Machine-learning estimates, not calculations

Crystal; Method; Remark; Interfacial work of separation [J m⁻²]
CsBr(110) with a NaHF2(11-20) overlayer; ML-predicted r²SCAN+rVV10; -; 0.4
Cu2GeTe3(101) with a PaN(111) overlayer; ML-predicted r²SCAN+rVV10; -; 2.6
SrPd5(10-10) with a LaGa2(0001) overlayer; ML-predicted r²SCAN+rVV10; -; 3.8
FePt(001) with a Ti3Al(0001) overlayer; ML-predicted r²SCAN+rVV10; -; 5.1
Li3Sb(110) with a HfW2(110) overlayer; ML-predicted r²SCAN+rVV10; this method failed a lab check: work of separation; 2.1
Pt3Si(110) with a Ti2InN(0001) overlayer; ML-predicted r²SCAN+rVV10; -; 5.5
Ca(001) on a TaN-terminated TaN(11−21) (ε-TaN type) substrate; ML-predicted r²SCAN+rVV10; this method has passed no lab check, and failed one on pairs that react; 2
W2B(001) with a MoSi2(110) overlayer; ML-predicted r²SCAN+rVV10; -; 5.2
I4/mcm Mo2B(211) on Fm-3m NaBr(100); ML-predicted r²SCAN+rVV10; this method failed a lab check: work of separation; 0.7
Cr(110) on N-ended MoN(11−20) (δ-MoN structure); ML-predicted r²SCAN+rVV10; this method has passed no lab check, and failed one on pairs that react; 3.4
Pd4S(100) with an YAg(110) overlayer; ML-predicted r²SCAN+rVV10; -; 3.8
Y3Ge5(001) with a BaNb4O6(001) overlayer; ML-predicted r²SCAN+rVV10; -; 1.2